# ML estimates (not simulated directly)

film of tetragonal TiAlN2(001) [rock salt (100)] on tetragonal Bi2OS2(001) / ML-r²SCAN+rVV10 (remark: this method failed a lab check) / work of separation: 1.51 J/m²
film of cubic Fe(110) on monoclinic ZrO2(110), coincidence cell 2 / ML-r²SCAN+rVV10 (remark: this method failed a lab check) / work of separation: 1.68 J/m²
film of tetragonal MgF2(110) on tetragonal GeO2(100) / ML-r²SCAN+rVV10 (remark: this method failed a lab check) / work of separation: 1.02 J/m²
film of tetragonal Cu2WS4(001) on TiSi2(111) [Fddd] / ML-r²SCAN+rVV10 (remark: this method failed a lab check) / work of separation: 0.40 J/m²
film of rhombohedral Ti2O3(0001) on cubic Si(110) / ML-r²SCAN+rVV10 (remark: this method failed a lab check) / work of separation: 2.06 J/m²
film of orthorhombic MgGeN2(010) on tetragonal HfO2(101) / ML-r²SCAN+rVV10 (remark: this method failed a lab check) / work of separation: 1.82 J/m²
film of cubic La(111) on orthorhombic CuTe(001) / ML-r²SCAN+rVV10 (remark: this method failed a lab check) / work of separation: 2.07 J/m²
P63mc AlN(10-10) on Immm Li2PdO2(011) / ML-r²SCAN+rVV10 (remark: this method failed a lab check) / work of separation: 2.13 J/m²
F-43m ZnTe(111)B on I-4 Ni3P(110) / ML-r²SCAN+rVV10 (remark: this method failed a lab check) / work of separation: 1.33 J/m²
film of cubic ScAs(100) on cubic Rb2Se(111) / ML-r²SCAN+rVV10 (remark: this method failed a lab check) / work of separation: 0.27 J/m²
film of fcc Cu(100) on rhombohedral Cs2O(0001), coincidence cell 2 / ML-r²SCAN+rVV10 (remark: this method failed a lab check) / work of separation: 0.51 J/m²
P-3m1 Sc2C(0001) on Pm-3m SrZrO3(100) / ML-r²SCAN+rVV10 (remark: this method failed a lab check) / work of separation: 1.88 J/m²
film of tetragonal Sn(110) on cubic Li2Se(110) / ML-r²SCAN+rVV10 (remark: this method failed a lab check) / work of separation: 0.46 J/m²
Fd-3m HfW2(110) on P3121 Te(10-10) / ML-r²SCAN+rVV10 (remark: this method failed a lab check) / work of separation: 3.59 J/m²
film of orthorhombic GdAlO3(100) on trigonal BaMg2As2(0001), coincidence cell 2 / ML-r²SCAN+rVV10 (remark: this method failed a lab check) / work of separation: 1.14 J/m²
film of tetragonal FeF2(110) on tetragonal BaTiO3(100), coincidence cell 2 / ML-r²SCAN+rVV10 (remark: this method failed a lab check) / work of separation: 1.49 J/m²
film of cubic Ti2C(110) on rhombohedral MgCN2(01-12) / ML-r²SCAN+rVV10 (remark: this method failed a lab check) / work of separation: 1.55 J/m²
film of tetragonal Sn(100) on Ag2GeTe3(010) [Imm2] / ML-r²SCAN+rVV10 (remark: this method failed a lab check) / work of separation: 0.56 J/m²
film of monoclinic Ir4Si5(10-1) on fcc Al(111), coincidence cell 2 / ML-r²SCAN+rVV10 (remark: this method failed a lab check) / work of separation: 2.55 J/m²
film of hcp Os(0001) on monoclinic As2Se3(010) / ML-r²SCAN+rVV10 (remark: this method failed a lab check) / work of separation: 2.10 J/m²
film of monoclinic NbTe2(20-1) on orthorhombic LaYO3(110) / ML-r²SCAN+rVV10 (remark: this method failed a lab check) / work of separation: 0.44 J/m²
film of tetragonal FeNi(101) on bcc W(100), coincidence cell 3 / ML-r²SCAN+rVV10 (remark: this method failed a lab check) / work of separation: 4.84 J/m²
film of rhombohedral RbLuO2(10-14) on cubic Dy2O3(110) / ML-r²SCAN+rVV10 (remark: this method failed a lab check) / work of separation: 1.35 J/m²
film of cubic SnF3(100) on tetragonal MoSi2(001) / ML-r²SCAN+rVV10 (remark: this method failed a lab check) / work of separation: 0.84 J/m²